Crystal, Space group, Method, C11 [GPa]
PdIn₃, "P2₁/m, no. 11", ML-r2SCAN, 97
Sc5Zn, C2/m, ML-r2SCAN, 99
LaAgZn₂, "Cmcm, no. 63", ML-r2SCAN, 104
Hf₂Cr₂₆NiMo₇, "P1̄, no. 2", ML-r2SCAN, 265
Ti8NiPd3, P-4, ML-r2SCAN, 226
LaMgZn6, Amm2, ML-r2SCAN, 105
Cu₅In₄, "C2/m, no. 12", ML-r2SCAN, 142
Ba₂Ge₅Al, "Amm2, no. 38", ML-r2SCAN, 89
Ba₂Cu₂O₅, "Pna2₁, no. 33", ML-r2SCAN, 76
Ir₂In₃, "I4₁/acd, no. 142", ML-r2SCAN, 220
KCr₂O₅, "Pmn2₁, no. 31", ML-r²SCAN+U, 80
Al₂CrFe₄Ag₂B₉, "P2/m, no. 10", ML-r2SCAN, 408